## non-crystalline Hf–La–Si–O–N (23.8 at.% Hf, 11.7 at.% La, 4.8 at.% Si, 29.9 at.% O and 29.9 at.% N)
ML-r²SCAN with HSE06's shift results
remark: a learned potential made the glass; this method failed a lab check
predicted optical band gap (Tauc): 3.35 eV